Surrogate-model predictions

At the ML-predicted r2SCAN+rVV10 level, Pnma Ru4Si3(001) on Pna21 CdP2(100) (remark: this method failed a lab check: work of separation) shows an ideal work of separation of 1.78 J m-2.
According to ML-predicted r2SCAN+rVV10, a film of Fm-3m KBr(100) on I-42m Ag2BaGeS4(001) has an ideal work of separation of 0.32 J m-2.
According to ML-predicted r2SCAN+rVV10, a film of I4/mmm Gd2BiO2(001) on Fd-3m Ge(110) (remark: this method failed a lab check: work of separation) has an ideal work of separation of 2.33 J m-2.
At the ML-predicted r2SCAN+rVV10 level, a film of Fm-3m InTe(111) on Fm-3m LuS(100) shows an ideal work of separation of 1.26 J m-2.
At the ML-predicted r2SCAN+rVV10 level, a film of F-43m SiGe(110) on Fm-3m SrTe(100) shows an ideal work of separation of 0.52 J m-2.
According to ML-predicted r2SCAN+rVV10, a film of Pca2_1 HfO2(100) on P6_3/mmc BaAgSb(10-10) has an ideal work of separation of 0.63 J m-2.
According to ML-predicted r2SCAN+rVV10, a film of Pnnm PtGe2(110) on P-3m1 Mg3Sb2(10-11) (remark: this method failed a lab check: work of separation) has an ideal work of separation of 0.85 J m-2.
At the ML-predicted r2SCAN+rVV10 level, a film of I4/mmm MoSi2(101) on P6_3/mmc Tc(10-10) shows an ideal work of separation of 4.75 J m-2.
According to ML-predicted r2SCAN+rVV10, a film of Pm-3m CsPbBr3(110) on P4/nmm AgLaOS(102) has an ideal work of separation of 0.42 J m-2.
At the ML-predicted r2SCAN+rVV10 level, a film of Fm-3m VN(100) on Pm-3m Mg3NF3(100) (remark: this method failed a lab check: work of separation) shows an ideal work of separation of 2.37 J m-2.
At the ML-predicted r2SCAN+rVV10 level, a film of Fm-3m K2PtCl6(111) on R-3m YOF(01-12) shows an ideal work of separation of 0.46 J m-2.
At the ML-predicted r2SCAN+rVV10 level, a film of I-42d CdSnAs2(100) on Fd-3m CoCr2O4(100) shows an ideal work of separation of 1.43 J m-2.
According to ML-predicted r2SCAN+rVV10, a film of I4/mmm NbGa3(112) on C2/m Ta2Te3(20-1) has an ideal work of separation of 0.81 J m-2.
According to ML-predicted r2SCAN+rVV10, a film of P-4m2 CdZnTe2(112) [zincblende (110)] on P4_2/mnm TiO2(110) has an ideal work of separation of 0.6 J m-2.
At the ML-predicted r2SCAN+rVV10 level, a film of Fd-3m Si(100) on Pnma SrZrO3(010) shows an ideal work of separation of 1.41 J m-2.
At the ML-predicted r2SCAN+rVV10 level, Fm-3m HoTe(100) on P-3m1 HfS2(0001) (remark: this method failed a lab check: work of separation) shows an ideal work of separation of 0.7 J m-2.